Machine-learning estimates, not calculations

Task: estimate the estimated HSE result for the (Beᵢ + Fe_{Ga}) complex in monoclinic Ga₂O₃.
Answer: pairing energy for E_F at the CBM (energy cost of separating the pair) 1.13 eV

Q: What does ML-HSE give for the (Fᵢ + B_{Hf}) complex in ferroelectric orthorhombic HfO₂?
A: The pairing energy for B_{Hf}′ + Fᵢ′ -> (B_{Hf}-Fᵢ)′′ (energy cost of separating the pair) is 0.54 eV.